{"compound": "tetragonal manganese selenide Mn₅Se₂", "space_group": "I4/mmm, #139", "method": "ML-r2SCAN+rVV10", "percentage of solar radiation absorbed by an opaque slab [%]": 55.9}
{"compound": "orthorhombic strontium cobalt iridium oxide Sr₂Co₂Ir₃O₄", "space_group": "Fmmm, #69", "method": "ML-r2SCAN", "percentage of solar radiation absorbed by an opaque slab [%]": 55.8}
{"compound": "orthorhombic plutonium tin antimonide Pu₃SnSb", "space_group": "Cmmm, #65", "method": "ML-r2SCAN+rVV10", "percentage of solar radiation absorbed by an opaque slab [%]": 49.5}
{"compound": "SrCuSn", "space_group": "Pnma", "method": "ML-r2SCAN", "percentage of solar radiation absorbed by an opaque slab [%]": 51.6}